formula; symmetry; case; functional; remark; result
Ni2P on BeTe(110); -; -; ML-r²SCAN; -; interface energy 1.14 J m⁻²
RbLaO2(11-23); No. 166; -; ML-r²SCAN; -; IP 3.28 eV
Rh3Pd2B2; No. 12; -; ML-r²SCAN; -; plasma energy 4.21 eV
NaZn7Sn6Sb9P4; No. 15; -; ML-r2SCANh; -; ε∞ 14.9
La8Ta7PO32; No. 1; -; ML-HSE; -; estimated energy gap 5.18 eV
Lu3La/hafnium silicate interface; -; -; ML-r²SCAN; "a learned potential made the glass; this method failed a lab check"; effective work function 3.69 eV
Th2Se5; No. 60; As(Se); ML-HSE; further charges may be stable; (0/−1) CTL above the VBM 0.00 eV
a-Ge17Si49Se34; -; -; ML-r²SCAN; a learned potential made the glass; static relative permittivity εr 11.8
Zr3Nb3Mo3N8(11-22); No. 157; -; an ML model of the study of adsorption in HSE06 (starting from r2SCAN's structures); -; energy of hydrogen adsorption with the Heyd–Scuseria–Ernzerhof (HSE06) functional -1.04 eV
Al0.5Ga0.5As0.6875Sb0.3125/GaAs0.3125Sb0.6875 on InP(001); -; -; ML-HSE06+SOC; this method failed a lab check; valence band offset Ev(first layer) − Ev(second layer) -0.50 eV
HIr; No. 221; Ir and H on each other's sites, charge: 0; ML-r²SCAN; -; formation energy of a close antisite pair 2.07 eV
NbCrN/SiGe(110) stack; -; -; ML-r2SCAN with HSE06 band edges; this method failed a lab check; n-type Schottky barrier 0.65 eV
1L antimony telluride supported on bismuth(01-12); -; -; ML-r2SCAN+rVV10; -; rigid work of separation 0.36 J m⁻²
a-Ge8As4Te72Se16; -; -; ML-r2SCAN+D3; a learned potential made the glass; estimated gap without tail states 0.99 eV
Fm-3m Al(111) on I4/mmm Sr2TiO4(001); -; -; ML-r2SCAN+rVV10 with HSE06 band edges; this method failed a lab check; n-type Schottky barrier -0.02 eV
junction between lanthanum scandate and strontium hafnate on BiAl0.25Sc0.75O3(001); -; -; an ML model of a dielectric-dependent hybrid+SOC; this method failed a lab check; valence band offset Ev(first layer) − Ev(second layer) 0.56 eV